Surrogate-model predictions

{"formula": "TiN(100) [Fm-3m]/Bi2Te2Se(0001) [R-3m]", "xc": "surrogate r2SCAN+rVV10", "remark": "this method failed a lab check: work of separation", "W_sep [J/m²]": 0.57}
{"formula": "CaMoO4(001) [I41/a]/Bi2SiO5(100) [Cmc21]", "xc": "surrogate r2SCAN+rVV10", "W_sep [J/m²]": 1.21}
{"formula": "RbLaO2(10-14) [R-3m]/GaN(11-20) [P63mc]", "xc": "surrogate r2SCAN+rVV10", "W_sep [J/m²]": 1.58}
{"formula": "Cr3C(001) [Pnma]/BiVO4(110) [C2/c]", "xc": "surrogate r2SCAN+rVV10", "remark": "this method failed a lab check: work of separation", "W_sep [J/m²]": 2.06}
{"formula": "MnO2(100) [P42/mnm]/RbCaF3(100) [Pm-3m]", "xc": "surrogate r2SCAN+rVV10", "W_sep [J/m²]": 0.81}
{"formula": "InN(0001)A [P63mc]/SrMg2N2(0001) [P-3m1]", "xc": "surrogate r2SCAN+rVV10", "W_sep [J/m²]": 2.46}
{"formula": "R-3 MgTiO3(0001) on P4bm Ba2TiSi2O8(100)", "xc": "surrogate r2SCAN+rVV10", "W_sep [J/m²]": 1.15}
{"formula": "Cmcm LaRh(010) on C2/c Cu6Sn5(100)", "xc": "surrogate r2SCAN+rVV10", "W_sep [J/m²]": 1.87}
{"formula": "Ni2B(110) [I4/mcm]/Nb(110) [Im-3m]", "xc": "surrogate r2SCAN+rVV10", "W_sep [J/m²]": 4.58}
{"formula": "R-3m Bi(0001) on R-3m RbHoS2(11-20)", "xc": "surrogate r2SCAN+rVV10", "remark": "this method failed a lab check: work of separation", "W_sep [J/m²]": 0.37}
{"formula": "Mg(0001) [P63/mmc]/FeNi3(111) [Pm-3m]", "xc": "surrogate r2SCAN+rVV10", "W_sep [J/m²]": 2.73}
{"formula": "LiGa(110) [Fd-3m]/B6P(10-11) [R-3m]", "xc": "surrogate r2SCAN+rVV10", "remark": "this method failed a lab check: work of separation", "W_sep [J/m²]": 2.66}